Estimates, from a fitted model

# ML-estimated Debye temperature [K]; ML-estimated total thermal conductivity [W/(m K)]
Sr₂Cu₂Mg is 218 30.7
Li2.97Na0.03InSe4 is 226 2.01
NbTaTiVMg is 279 15.4
BaMn₂N₂ is 375 3.55
Rb₅SiB₂ is 120 2.09
Gd₃Fe₂Si₄ is 372 4.13
Cr3.02Zr1.98Ge3 (P63/mcm) is 414 5.2
ScNi₄Pd is 393 39.3
As₂PbAu₂ is 152 16.2
FeAg3Br6 is 134 0.53
Ca3Br is 220 33.0
Cu2.84Ag0.16SbSe4 is 233 2.01
TmNiGa₂ is 316 21.8
Ba₃La₃Ti₂Cu₃Te₁₂ is 192 0.60
YTa₆Ga₆ is 353 12.7
HoGePd is 277 13.0
Sr₂Sc₃(PO)₂ is 402 3.73
DyCoCu₄ is 309 33.0
Ti₂Rh₆C is 379 17.9
Ni6CS6 is 368 6.6
EuH₅C₄O₈ is 319 2.49
BaCu9Ni4 is 310 45.2
MnCo₃N is 407 10.3
Cs₅Pb₂O₆ is 159 0.76
N₄Cr is 517 15.3
YbSbS₄ is 225 1.64
Tb₄MnGe₆Ga₆ is 281 10.4
Cr₀.₉₉₈Hf₀.₀₀₂O₂ is 729 13.3
Li₀.₀₃Na₀.₉₇ is 160 117
Gd₂C₃ (gadolinium sesquicarbide) is 401 4.29
NiBi₃Mo is 138 2.55
BaPd₂P₂ is 263 20.7